## Ba15Ga15SiGe2 (Fm-3m), (3 1 0)-oriented surface
ML-DFT (r2SCAN) results
γ_surf: 0.57 J/m^2

## RbLuNiO3 (C2/m)
ML-HSE06, on the structure from r²SCAN+U results
high-frequency dielectric constant: 3.60